Task: estimate the ML-DFT-r2SCAN result for CoSnGaF6 (cobalt tin gallium fluoride) (space group P312, trigonal).
Answer: estimated bandgap 2.03 eV

Task: estimate the ML-DFT-r2SCAN result for Y7Fe5Sn4Sb8 (yttrium iron tin antimonide) (space group R3, rhombohedral).
Answer: estimated bandgap 0.00 eV